This document contains no calculations or measurements, only machine-learned estimates of what each named method would give. Some random noise has been added.

In ML-r2SCAN, the bulk-to-interface segregation energy associated with Sn substituting for Si at the plane of contact between ScRh3 and Si(110) (remark: an idealized interface) is -0.8 eV.
With the ML-r2SCAN functional, the interfacial segregation energy (energy at the preferred interface site, taking the semiconductor interior as zero) for the WGe2/Si(110) heterointerface hosting the N-on-Si substitution (remark: an idealized interface) works out to -1.71 eV.
Using ML-HSE06, we find that the neutral binding energy (referenced to the two isolated neutral defects, positive if pairing is favoured) for Au occupying one Ce site adjacent to one Te atom in place of a host O atom in fluorite CeO2 is 3.60 eV.
Question: For TiN(001)/Ta-ended Ta2AlC(0001) (211 MAX structure) with 0.59 ML of H between film and substrate (remark: this method has passed no lab check, and failed one on pairs that react), what is the relaxed work of adhesion in ML-r2SCAN+rVV10? Answer: about 1.0 J/m².
Going by ML-r2SCAN, the interface segregation energy for an interface between Hf3Ge2 and Ge(110) containing a single Sc interstitial (remark: an idealized interface) should be -2.8 eV.
The association energy (energy released on pairing, with all species neutral) that ML-HSE06 assigns to F occupying one Si site and Be at a site normally held by Ge in adjacent positions in the SiGe, ordered as zinc blende (the real alloy is random) lattice is about 1.53 eV.
The relaxed adhesion energy (work per area to split the interface, minimized over which surface keeps the impurity) that ML-r2SCAN+rVV10 assigns to the Pd(001)/tungsten carbide-type MoC(10-10) interface with 5.4 atoms of F per square nanometre (remark: this method has passed no lab check, and failed one on pairs that react) is 1.8 J/m2.
Density functional theory with ML-r2SCAN puts the dopant segregation energy (positive if the dopant prefers the semiconductor interior to every interface site) for an extra Pt atom between lattice sites located at the SiGe(001)/amorphous Dy2O3 boundary (remark: an idealized interface; a learned potential made the glass) at -1.63 eV.
Property: work of separation; system: Cu(111) bonded to rock salt-type ZrN(110) with a sheet density of 6.8e14 O atoms per cm² in between (remark: not checked against measurements); ML-r2SCAN value: 0.14 J/m2.
Note that the ML-HSE06 binding energy (energy released when two neutral defects form a neutral pair) for one Al atom in an interstitial position adjacent to interstitial Mn in hafnon, HfSiO4 is about -0.4 eV.
With ML-HSE06, the neutral-state binding energy for As occupying one N site next to Pt at an interstitial site in bulk hexagonal BN is about 2.0 eV.
The value we adopt for the ML-HSE06 neutral complex binding energy of Bi at a site normally held by O next to a single F atom replacing O in bixbyite In2O3 is 0.5 eV.
For Fe at an interstitial site in the first coordination shell of Co at a site normally held by Ge in SiGe (F-43m) (remark: all defects neutral), the ML-HSE06 defect-pair binding energy is 1.82 eV.
If ML-HSE06 is used for the 1NN complex of an extra C atom between lattice sites with substitutional Ni on the Ge site in SiGe (F-43m), the resulting pair binding energy (energy of the isolated neutral defects minus that of the neutral pair) is 2.5 eV.
